crystal  space group  method  static relative permittivity
InK$_2$Si$_2$Se$_7$  C2/m  ML-r2SCAN and r2SCAN+rVV10  8.8
P-AuBr  -  ML-r2SCAN and r2SCAN+rVV10  6.7
MoIn$_2$ZnBaS$_7$  I$\bar{4}$  ML-r2SCAN and HSE06  13.0
GaMn$_8$CsGeSe$_4$  P4/mmm  ML-r2SCAN and HSE06  11.7
CuAlSe$_2$O$_8$  C2/m  ML-r2SCAN  7.8
Tl2F3  C2/m  ML-r2SCAN  20.7
CH$_5$MnO$_4$As  Pnma  ML-r2SCAN+rVV10 and HSE06  5.40
Al$_2$C  P4$_3$2$_1$2  ML-r2SCANh  21.1
ZnBaS$_2$  P3$_1$21  ML-HSEsol  11.5
FeNbO4  P-1  ML-PBEsol+U  25.9
Sc$_3$La$_5$O$_{12}$  I2$_1$2$_1$2$_1$  ML-r2SCAN  18.8
Mg2ZrTiO6  R3m  ML-HSE06  22.5
Ta$_3$LiO$_8$  Cm  ML-r2SCAN  27.4
ZnCa$_2$SrF$_8$  P2/m  ML-r2SCAN  10.0
Al$_2$SrO$_4$  R$\bar{3}$  ML-r2SCAN0  7.6
Pb$_4$GeO$_6$  Cc  ML-r2SCAN  19.9
ScFr$_3$F$_6$  Fm$\bar{3}$m  ML-r2SCAN  8.9
CaMgO$_2$  P3m1  ML-HSE06  8.9
Sn$_4$Zn$_6$Ge$_2$As$_3$P$_9$  C2  ML-r2SCAN  13.4
ZrRb$_4$Te$_4$  P4$_2$/nmc  ML-r2SCAN and r2SCAN+rVV10  6.32
TiNdS$_3$  Pnma  ML-PBEsol+U  23.3
CoSr$_2$O$_4$  P2$_1$/c  ML-r2SCAN+U and HSE06  13.7
Mo$_2$Fe$_2$ZnSeO$_{10}$  C2/m  ML-r2SCAN+U and HSE06  10.7
KYCl4  P2/c  ML-r2SCAN and r2SCAN+rVV10  5.91